{"formula": "a-Mg0.45Ta0.32Al0.23O1.595", "xc": "ML-r²SCAN+rVV10", "remark": "a learned potential made the glass", "density [g/cm³]": 5.46}
{"formula": "I-42d ZnSiAs2(100) on P4/nmm LaOF(001), fit 3", "xc": "ML-r²SCAN+rVV10", "remark": "this method failed a lab check", "work of separation [J/m²]": 0.70}
{"formula": "amorphous Si70B19Zr11 oxynitride with 61% N", "xc": "ML-r²SCAN", "remark": "a learned potential made the glass", "static dielectric constant": 7.9}
{"formula": "cubic V3Sb(111)/cubic PbS(100)", "xc": "ML-r²SCAN+rVV10 with HSE06 band edges", "remark": "this method failed a lab check", "electron barrier [eV]": 0.06}
{"formula": "single-layer MoSSe (Se side down) contacted by WSi2(110)", "xc": "ML-r²SCAN+rVV10 with HSE06 band edges", "remark": "this method failed a lab check", "electron barrier [eV]": 0.70}
{"formula": "Ca3CdS4", "sg": "P-43m", "xc": "ML-r²SCAN and r²SCAN+rVV10", "static permittivity": 6.6}
{"formula": "rhombohedral MgIn2TiO6", "sg": "R3", "xc": "ML-r²SCAN", "electronic permittivity": 4.48}
{"formula": "triclinic Ba2Al2O5", "sg": "P-1", "xc": "ML-r²SCAN", "remark": "without LO-TO splitting", "top optical phonon [cm⁻¹]": 852}
{"formula": "tetragonal Mn2Fe6Re", "sg": "P4/mmm", "xc": "ML-r²SCAN, quasi-harmonic to first order", "mean linear thermal expansion at 300 K by r2SCAN [10⁻⁶/K]": 11.2}
{"formula": "cubic Ir", "sg": "Fm-3m", "case": "single aluminum impurity atom", "xc": "ML-r²SCAN", "heat of solution from its element [eV]": -1.69}
{"formula": "rhombohedral KIrSe2", "sg": "R-3m", "xc": "ML-r²SCAN", "mean electron mass [electron masses]": 0.36}
{"formula": "Mo", "case": "single platinum impurity atom", "xc": "ML-r²SCAN", "heat of solution from its element [eV]": 0.33}
{"formula": "cubic TiP2O7", "sg": "Pa-3", "case": "(100) face, from the bulk band edges", "xc": "ML-r²SCAN", "ionization potential [eV]": 10.15}
{"formula": "Mg0.875Cd0.125Se/MgTe0.4375S0.5625 heterostructure grown on InAs(001)", "xc": "ML-HSE06+SOC", "remark": "this method failed a lab check", "electron barrier from the first layer into the second [eV]": 0.48}
{"formula": "Zn2SeS", "sg": "R3m", "case": "F on Se's site", "xc": "ML-r²SCAN with HSE06 band edges", "remark": "further charges may be stable", "transition level above valence band (0/-1) [eV]": 2.10}
{"formula": "tetragonal WB(001) grown on hexagonal Si3N4(10-10)", "xc": "ML-r²SCAN+rVV10", "remark": "this method failed a lab check", "work of separation [J/m²]": 2.53}
{"formula": "tetragonal Tb3Si6N11", "sg": "P4bm", "xc": "ML-r²SCAN", "electronic permittivity": 4.88}
{"formula": "orthorhombic Gd2HfSe5", "sg": "Pnma", "xc": "ML-HSE", "predicted band gap [eV]": 1.59}
{"formula": "ZnSiO3", "sg": "R-3", "xc": "ML-r²SCAN", "predicted band gap [eV]": 4.77}
{"formula": "Y2Au–ZnO(0001) interface", "xc": "ML-r²SCAN with HSE06 band edges", "remark": "this method failed a lab check", "electron barrier [eV]": -0.20}
{"formula": "delafossite PtCoO2(01-12)/scheelite-type SrZnF4(101)", "xc": "ML-r²SCAN+rVV10 with HSE06 band edges", "remark": "this method failed a lab check", "electron barrier [eV]": 2.96}
{"formula": "cubic Li3Rh4AgCd4Ge4", "sg": "P-43m", "case": "(110) face", "xc": "an ML model of the study of adsorption in HSE06+D4 (starting from r²SCAN+rVV10's structures)", "adsorption energy of H by HSE06+D4 [eV]": -0.52}
{"formula": "monoclinic SrBi2O4(100) on top of rhombohedral Al2O3(01-12)", "xc": "ML-r²SCAN+rVV10 with HSE06 band edges", "valence offset (film less substrate) [eV]": 1.01}
{"formula": "Gd2HfTc4", "sg": "C2/m", "xc": "ML-r²SCAN", "energy of formation [eV per atom]": -0.18}